# Neural-network predictions for known or invented materials (not simulated directly)

With ML-r2SCAN with HSE06 band edges, we obtain for a lithium-for-aluminum substitution (Li_Al) in Al2BaSb2O7 [R32, No. 155] (in the growth limit that most favours this defect) (remark: further charges may be stable) an E_form (EF at midgap) of 2.29 eV.
Calculations on Mg vacancy in MgTe [I-43m] with an ML model of the study of a defect (r2SCAN, against HSE06's band edges) (remark: further charges may be stable) yield an E_form (mid-gap Fermi level, growth conditions favoring the defect) of 1.38 eV.
Calculations on a zirconium-for-niobium substitution (Zr_Nb) in LN [R3c, No. 161] (in the growth limit that most favours this defect) with ML-r2SCAN with HSE06 band edges (remark: further charges may be stable) yield an E_form (EF at midgap) of 0.10 eV.
With an ML model of the study of a defect (r2SCAN+rVV10, against HSE06's band edges, with one trapped carrier's self-interaction removed), we obtain for a boron-for-magnesium substitution (B_Mg) in CdMgCa2S4 [P2/m, No. 10] (remark: further charges may be stable) an E_form (mid-gap Fermi level, growth conditions favoring the defect) of 1.88 eV.
Calculations on substitutional silicon (Si_Ge) in germanium [P63/mmc, No. 194] (in the growth limit that most favours this defect) with ML-r2SCAN with HSE06 band edges (remark: further charges may be stable) yield an E_form (EF at midgap) of 0.06 eV.
With ML-r2SCAN with HSE06 band edges, we obtain for an interstitial hydrogen atom (H_i) in ZnMgSrF6 [P-31c, No. 163] (in the growth limit that most favours this defect) (remark: further charges may be stable) an E_form (EF at midgap) of 1.02 eV.
Calculations on a native chlorine interstitial (Cl_i) in H7C13Cl3O3 [Cc, No. 9] (in the growth limit that most favours this defect) with ML-r2SCAN+rVV10 with HSE06 band edges (remark: further charges may be stable) yield an E_form (EF at midgap) of 1.94 eV.
Calculations on Na vacancy in KNa4NbO5 [P-1] (in the growth that favours it most) with ML-r2SCAN with HSE06 band edges (remark: further charges may be stable) yield an E_form (EF at midgap) of 0.17 eV.
Calculations on an interstitial selenium atom (Se_i) in wurtzite-derived BeCN2 with an ML model of the study of a defect (r2SCAN, against HSE06's band edges) (remark: further charges may be stable) yield an E_form (mid-gap Fermi level, growth conditions favoring the defect) of 8.67 eV.
Calculations on a fluorine-for-oxygen substitution (F_O) in BaTe4O9 [C2/c, No. 15] (in the growth limit that most favours this defect) with ML-r2SCAN with HSE06 band edges (remark: further charges may be stable) yield an E_form (EF at midgap) of 0.68 eV.
With ML-r2SCAN with HSE06 band edges, we obtain for an interstitial hydrogen atom (H_i) in Ga2InN3 [Cmc21, No. 36] (in the growth limit that most favours this defect) (remark: further charges may be stable) an E_form (EF at midgap) of 0.91 eV.
Calculations on a lithium-for-cadmium substitution (Li_Cd) in ordered Mg0.2Cd0.8Te [R3m, No. 160] (in the growth limit that most favours this defect) with ML-r2SCAN+rVV10 with HSE06 band edges (remark: further charges may be stable) yield an E_form (EF at midgap) of 0.17 eV.
Calculations on a cobalt-for-zinc substitution (Co_Zn) in ordered Cd0.5Zn0.5Te [I-42d, No. 122] with an ML model of the study of a defect (r2SCAN+rVV10, against HSE06's band edges) (remark: further charges may be stable) yield an E_form (mid-gap Fermi level, growth conditions favoring the defect) of 0.32 eV.
With an ML model of the study of a defect (r2SCAN+rVV10, against HSE06's band edges), we obtain for a molybdenum-for-carbon substitution (Mo_C) in C6H12O [Pc, No. 7] (remark: further charges may be stable) an E_form (mid-gap Fermi level, growth conditions favoring the defect) of 6.00 eV.
Calculations on an interstitial hydrogen atom (H_i) in Cd2MgS3 [Imm2, No. 44] (in the growth limit that most favours this defect) with ML-r2SCAN with HSE06 band edges (remark: further charges may be stable) yield an E_form (EF at midgap) of 1.37 eV.
Calculations on Pd on B's site in BP [F-43m] with an ML model of the study of a defect (r2SCAN, against HSE06's band edges) (remark: further charges may be stable) yield an E_form (mid-gap Fermi level, growth conditions favoring the defect) of 3.81 eV.
With ML-r2SCAN with HSE06 band edges, we obtain for an oxygen vacancy defect (Vac_O) in Zn2WO7Mn [P21, No. 4] (in the growth limit that most favours this defect) (remark: further charges may be stable) an E_form (EF at midgap) of 0.45 eV.
With ML-r2SCAN+rVV10 with HSE06 band edges, we obtain for a hafnium vacancy defect (Vac_Hf) in HfMn2Se4 [P-3m1, No. 164] (in the growth limit that most favours this defect) (remark: further charges may be stable) an E_form (EF at midgap) of 0.83 eV.
With ML-r2SCAN with HSE06 band edges, we obtain for an iodine-for-selenium substitution (I_Se) in calcium selenogallate [Fddd, No. 70] (in the growth limit that most favours this defect) (remark: further charges may be stable) an E_form (EF at midgap) of 1.38 eV.
With ML-r2SCAN with HSE06 band edges, we obtain for Er on Na's site in NaErO2 [C2/c] (in the growth that favours it most) (remark: further charges may be stable) an E_form (EF at midgap) of -1.15 eV.
With ML-r2SCAN with HSE06 band edges, we obtain for Pb on Bi's site in DyBi2O4I [P4/mmm] (in the growth that favours it most) (remark: further charges may be stable) an E_form (EF at midgap) of 0.22 eV.
Calculations on Cr on Te's site in Bi4PoTe4Se [C2/m] (in the growth that favours it most) with ML-r2SCAN with HSE06 band edges (remark: further charges may be stable) yield an E_form (EF at midgap) of 1.68 eV.
Calculations on a fluorine-for-oxygen substitution (F_O) in PtMgLa2O6 [P21/c, No. 14] (in the growth limit that most favours this defect) with ML-r2SCAN with HSE06 band edges (remark: further charges may be stable) yield an E_form (EF at midgap) of 1.69 eV.
Calculations on interstitial Se in Ra2SeF2 [I4/mmm] (in the growth that favours it most) with ML-r2SCAN with HSE06 band edges (remark: further charges may be stable) yield an E_form (EF at midgap) of 1.79 eV.